These calculated values have been blurred a little, so none is exact

approximate HSE run on ferroelectric orthorhombic HfO₂, Sr atom occupying a Hf lattice site (SrHf) (remark: the host may rearrange around Sr_Hf(+2); the host may rearrange around Sr_Hf(+1)) finished: E(2+/1+) - E_VBM = 0.6 eV